These calculated values have been blurred a little, so none is exact

According to approximate r2SCAN, migration of the Cl interstitial in GaAs (No. 216) (zinc-blende, 1+ charge state) has an Em (3D) of 1.22 eV.